Predictions of a model fitted to DFT for real and hypothetical materials (not calculations).

With ML-HSE06, we obtain for Sc on Hg's site in HgGa2Se4 (I-4) (remark: further charges may be stable) an acceptor level (0/-1) above Ev of 2.03 eV.
Calculations on non-crystalline Se0.8Mg0.12Te0.08 with ML-r2SCAN+rVV10 (remark: a learned potential made the glass) yield a tensile modulus of 16.5 GPa.
Calculations on TiSn4Bi5 (P4/mcc) with ML-HSE06 yield a predicted band gap Eg of 0.00 eV.
With ML-r2SCAN, we obtain for a (1 0 -1)-oriented GaNbO4 surface (P21/c) (from the bulk band edges) a VBM depth below vacuum of 7.92 eV.